Properties predicted by machine learning for materials that may not exist (not simulated directly):

According to ML-HSE06, on the structure from r2SCAN+rVV10, BaCuAs (No. 198) has an electronic permittivity in HSE06 of 12.1. At the ML-r²SCAN level, Ca8Mg2Ag (No. 12) shows an energy of formation of -0.05 eV per atom. According to ML-r2SCAN+rVV10, without spin-orbit coupling, over all directions, GeSi4H2Br (C2/m) has a mean electron mass of 0.41 electron masses. According to ML-r²SCAN, Pu2ScMo3P3N13(001) surface (No. 2) has a surface energy of 1.51 J/m². According to ML-r²SCAN, ZrSc9Fe11Ge13 (No. 12) has a shear modulus of 71 GPa. At the ML-r2SCAN+rVV10 level, AgMg2AlO4 (P-1) shows a bulk modulus of 154 GPa. At the ML-r²SCAN level, crystalline Mo3YN4 on amorphous Al2O3 with 4.5 O/nm² between them (remark: a learned potential made the glass; this method failed a lab check) shows an effective work function of 4.94 eV. According to ML-r²SCAN, Nd3NbO7 (No. 20) (temperature: 300 K) has an isotopically pure lattice thermal conductivity of 2.46 W/(m K). According to ML-r2SCAN+rVV10, a neutral Na vacancy in Na2S2 (P63/mmc) (Na-rich) has a defect formation energy of 2.94 eV. At the ML-r2SCAN+rVV10 level, the iridium(001)/scheelite-type barium tungstate (001) interface (remark: this method failed a lab check) shows a work of separation of 1.00 J/m². At the ML-r²SCAN level, NbMo on amorphous SiO2 (remark: a learned potential made the glass; this method failed a lab check) shows an effective work function of 3.93 eV. According to ML-r²SCAN, LaCuAuGe2 (No. 107) has a plasma frequency of 4.71 eV. At the ML-HSE06 level, Ir2WSi (No. 123) shows an estimated band gap of 0.00 eV. At the ML-r²SCAN level, Ru2AlB2(001) surface (No. 65) shows a work function of 4.19 eV. At the ML-HSE06 + SOC level, the gallium arsenide/In0.1875Ga0.8125As0.625P0.375 interface, coherently strained to (001)-oriented AlP0.8125Sb0.1875 (remark: this method failed a lab check) shows an electron barrier from the first layer into the second of 0.01 eV. At the ML-r2SCAN with hybrid band edges level, a-Y0.8B0.2O1.5 on top of monolayer molybdenum disulfide (remark: a learned potential made the glass; this method failed a lab check) shows an electron barrier of 3.56 eV. According to ML-r2SCAN+rVV10 with HSE06 band edges, a K vacancy defect in KYGeS3 (No. 11) (growth conditions giving the lowest defect formation energy) (remark: further charges may be stable) has a formation energy with Fermi level in mid gap of 0.24 eV. According to ML-r2SCAN+rVV10, Fd-3m Lu2Sn2O7(110) on F-43m InP(110) (remark: this method failed a lab check) has a work of separation of 0.72 J/m². At the ML-HSE06 level, Ba2YInO5 (No. 36) shows an estimated band gap of 3.92 eV. At the ML-r²SCAN level, Ce2ZrBr2N3Cl (No. 166) shows a mean electron mass of 8.5 electron masses. According to ML-r²SCAN, Sc3MgIr2 (No. 164) has a plasma frequency of 3.29 eV. According to ML-r²SCAN, Y2SeO6 (No. 136) (temperature: 300 K) has an isotopically pure lattice thermal conductivity of 8.3 W/(m K). At the ML-r2SCAN+rVV10 level, Co2SbTe2 (No. 194) shows an energy of formation of -0.10 eV per atom. According to ML-r²SCAN, ZrMnS3 (No. 15) has an estimated band gap of 0.95 eV.